compound	symmetry	theory	static dielectric constant
Ba2ScSbO6	C2/m, monoclinic	ML-r2SCAN	21.5
Na2FeCl4	Pbam, orthorhombic	ML-r2SCAN+U and HSE06	7.4
ZnCr2F12	P-1, triclinic	ML-r2SCAN+U+rVV10 and HSE06	6.34
Ca2CdSb2	Cmc21, orthorhombic	ML-r2SCAN and r2SCAN+rVV10	18.5
RbAlTe2	I4/mcm, tetragonal	ML-r2SCAN+rVV10	8.2
TlAg2AsO4	I-42m, tetragonal	ML-r2SCAN+U and HSE06	16.2
MgSi2C2	P-6m2	ML-r2SCAN	15.4
PbFe(NO3)2	P-1	ML-r2SCAN+U and HSE06	15.4
Li2MgNiF6	F-43m, cubic	ML-r2SCAN+U+rVV10 and HSE06	5.36
Pb2V2O7	Pc	ML-HSE06	27.4
BeAlSbTe	R3m, rhombohedral	ML-HSE06	9.7
CaLaBH8	R-3, rhombohedral	ML-r2SCAN	11.6
TlFeO2	P42/mnm	ML-r2SCAN+U and HSE06	22.5
MgZnS2O8	I-4, tetragonal	ML-r2SCAN	9.0
YTaO4	I41md	ML-HSE06	42.8
Hf7MgFe7S22	Pnma, orthorhombic	ML-r2SCAN and r2SCAN+rVV10	19.4
Y6Sn4Pd6Se24S	P-1, triclinic	ML-r2SCAN+rVV10	18.3
α-lead tetragermanate	-	ML-r2SCAN	19.0
Li4AsPN2O4	P-3, trigonal	ML-r2SCANh	6.52
C4H6FN3Zn	I-42d, tetragonal	ML-r2SCAN and r2SCAN+rVV10	4.09
Ni5Co2Sc2O12	C2	ML-r2SCAN+U and HSE06	11.4
KSmSe2	R-3m	ML-r2SCAN and r2SCAN+rVV10	11.8
MnV(SbO4)2F2	P-1	ML-r2SCAN+U and HSE06	15.6
AgSeCN	C2/c, monoclinic	ML-r2SCAN	8.0
Cd6SnO8	Fm-3m	ML-r2SCANh	12.9
LiLaTe2	Pmmn, orthorhombic	ML-HSEsol	18.2
silver metaantimonate (AgSbO3)	C2/m, monoclinic	ML-r2SCAN	9.9
SnB2C2	Pnnm	ML-r2SCAN	16.3
HfSiPIrSe6	P-1, triclinic	ML-HSE06+D3	10.0
TiGeTe4	P3	ML-r2SCAN and r2SCAN+rVV10	21.9
Mg7Sc6Mn3V2O26	R-3, rhombohedral	ML-r2SCAN+U, with PBEsol+U's ε∞	19.4
K2RaSnTe4	I-42m, tetragonal	ML-r2SCAN and r2SCAN+rVV10	9.9